Surrogate-model predictions

crystal  theory  remark  ideal work of separation [J m⁻²]
Ti3Al (10-10)/Nb3Si2 (111)  surrogate r²SCAN+rVV10  -  4.43
LaSn3 (111)/CrB (021)  surrogate r²SCAN+rVV10  -  2.79
Ta5Si3 (110)/Pd (111)  surrogate r²SCAN+rVV10  -  4.87
TiRu (110)/Cu6Sn5 (001)  surrogate r²SCAN+rVV10  -  3.01
Fm-3m ThN(100) on P42/nmc HfO2(001)  surrogate r²SCAN+rVV10  this method failed a lab check: work of separation  2.37
P4/mbm Hf3Si2(110) on R-3m AgScO2(0001)  surrogate r²SCAN+rVV10  this method failed a lab check: work of separation  3.51
cubic TaN (100)/LiF (100)  surrogate r²SCAN+rVV10  this method failed a lab check: work of separation  0.57
Pt(111) on NiSi2(111) (fluorite structure)  surrogate r²SCAN+rVV10  this method has passed no lab check, and failed one on pairs that react  4.11
YbSi2 (10-11)/LaCuO3 (11-20)  surrogate r²SCAN+rVV10  -  4.36
GaP (100)/cubic ZnS (110)  surrogate r²SCAN+rVV10  -  0.69
Si2CN4 (100)/CuAlTe2 (110)  surrogate r²SCAN+rVV10  -  0.81
Fm-3m Rh(100) on Pm-3m LaAlO3(100)  surrogate r²SCAN+rVV10  this method failed a lab check: work of separation  2.17
Pt (110)/PtIn2 (111)  surrogate r²SCAN+rVV10  -  3.39
WN (10-12)/IrO2 (110)  surrogate r²SCAN+rVV10  -  3.97
I4/mmm La2BiO2(103) on P-62m Pt2Ge(10-10)  surrogate r²SCAN+rVV10  -  1.71
LuPd (100)/NiAl (110)  surrogate r²SCAN+rVV10  -  3.06
Cu (001) coating on TiAl-terminated Ti3AlN (111) (antiperovskite structure)  surrogate r²SCAN+rVV10  this method has passed no lab check, and failed one on pairs that react  3.95
DyH2 (111)/WSe2 (0001)  surrogate r²SCAN+rVV10  this method failed a lab check: work of separation  0.63
Co2FeAl (110)/Ba2MgWO6 (111)  surrogate r²SCAN+rVV10  this method failed a lab check: work of separation  0.77
I4/mmm Gd2BiO2(101) on Fm-3m Al(110)  surrogate r²SCAN+rVV10  -  1.21
Pnma YCuS2(001) on P-3m1 BaMg2As2(0001)  surrogate r²SCAN+rVV10  -  0.66
MgCO3 (10-14)/Cs2PbCl6 (100)  surrogate r²SCAN+rVV10  -  0.18
I-42d CuGaSe2(103) on Pnma K2SO4(100)  surrogate r²SCAN+rVV10  -  0.38
CaTi2O4 (010)/Mg2Si (111)  surrogate r²SCAN+rVV10  this method failed a lab check: work of separation  1.25